These calculated values have been blurred a little, so none is exact.

In the case of V_{W}-mediated Ga_{W} diffusion in W, the monovacancy formation energy from approximate r2SCAN meta-GGA is about 3.37 eV.
Applied to Hf at the Al position next to the La vacancy in rhombohedral perovskite LaAlO₃ (remark: the host may rearrange around Hf_Al–v_La(+2); a lower state of Hf_Al–v_La(+2) may be missing), approximate HSE06 hybrid DFT gives the metastable (+2/+1) CTL below the CBM as about 4.7 eV.
For Pnma Sb2Se3(101) on P21/c ZnAs2(100), the CBO (film − the substrate) expected from approximate r²SCAN+rVV10 with HSE06 band edges is -0.59 eV.
The approximate HSE06 with spin–orbit coupling functional places the CBO (second layer − the first layer) for the interface of In₀.₄₃₇₅Al₀.₄₃₇₅Ga₀.₁₂₅P with GaAs on GaAs(001) at -0.33 eV.
For a largely disordered Y₃Ru/a-HfO₂ stack, with 7 O/nm² at the interface (remark: a learned potential made the glass), we find the approximate r2SCAN meta-GGA work of separation W_sep without relaxation to be 4.26 J m⁻².
Applied to C on As's site next to C on As's site in zinc-blende GaAs (F-43m), approximate HSE06 hybrid DFT gives the E_bind (> 0 is attractive) for EF at the VBM as about -0.79 eV.
We consider Pn-3m Cu2O(110) on Fd-3m La2Hf2O7(110), for which the approximate r²SCAN+rVV10 with HSE06 band edges VBO (film − the substrate) is about 2.44 eV.
Within the approximate r2SCAN meta-GGA approximation, the solute segregation energy ΔE_seg referenced to a bulk-like site in Si for sulfur substituted for germanium or silicon at the interface of Si₀.₅Ge₀.₅ grown on Si(001) (1.69·10¹⁴ at./cm²) (remark: the alloy is an ordered stand-in) takes the value 0.01 eV.
For Ga at the Al position next to Zn at the Al position in AlN, the E_bind (> 0 is attractive) for neutral defects at the approximate HSE06 hybrid DFT level of theory is about 0.2 eV.
Approximate r2SCAN meta-GGA predicts the per-defect segregation energy for a Σ11(113) grain boundary in Mo with O in hole 2 to be about -2.0 eV.
According to approximate HSE06 hybrid DFT, the metastable (+2/+1) CTL below the CBM for Be at the In position next to the P vacancy in InP equals 1.03 eV.
